Estimates, from a fitted model

For each compound: ML-estimated fundamental band gap [electronvolts]; ML-estimated volume per atom [Å³]; ML-estimated θ_D [kelvin]
Cs2Al2As2I7 2.2 42.2 111
Na0.6Ag0.4Cl 4.4 22.1 228
Mn0.5Cu0.5CN2 2.9 12.58 315
KBaYS3 3.7 27.7 276
NaNd4MgSe3F9 3.9 16.75 319
RbInS3O8 4.6 15.97 248
Sn0.26Ge0.74Se 1.0 24.2 204
SrErCsS3 3.7 28.3 249
In2HgSn2S6 1.5 23.5 200
AgGa5S8 2.9 21.5 287
Mn0.95Co0.05O2 1.1 9.87 623
YbSbS3 1.3 23.5 234
CuFe2S0.9Se2.1 0.35 20.2 239
NiSe0.51Te0.49O4 3.1 11.75 422
SrFe2O2 1.2 13.71 341
tetragonal CaPrAsO (P4/nmm, no. 129) 1.8 21.6 321